ML-DFT-r2SCAN gives ordered Mg₂.₅Zn₂.₅Se₂O₂F₂ (#146) a r2SCAN high-frequency relative permittivity of 4.0. ML-r2SCAN and HSE06 gives Ca₇HfB₆O₁₈ (#148) a high-frequency dielectric constant of 2.9. ML-DFT-r2SCAN gives BaAgB₃S₆ (#9) a high-frequency dielectric constant of 4.4. ML-DFT-r2SCAN predicts that BeSi₂S (#160) has a r2SCAN high-frequency relative permittivity of 9. ML-HSE06, on the structure from r2SCAN+U predicts that LiMn2O4 (P4332) has a high-frequency dielectric constant of 5.0. ML-DFT-r2SCAN gives SnBeSbP (#9) a high-frequency dielectric constant of 13. ML-DFT-HSE06 gives Tc₆NiRb₂Cl₁₈ (#140) a high-frequency dielectric constant of 4.2. ML-DFT-HSE06 gives YLa₃B₄O₁₂ (#155) a high-frequency dielectric constant of 3.2. ML-HSE06, on the structure from r2SCAN+U predicts that Ga₂Cu₂O₅ (#2) has a high-frequency dielectric constant of 4.1. ML-r2SCAN and r2SCAN+rVV10 predicts that LuOBr (lutetium oxybromide) (#129) has a high-frequency dielectric constant of 4.1. ML-DFT-HSE06 predicts that In₂Ti₃La₂Sr₂BaO₁₅ (#63) has a high-frequency dielectric constant of 4.5. ML-r2SCAN and r2SCAN+rVV10 predicts that GaSiTe (#186) has a high-frequency dielectric constant of 9.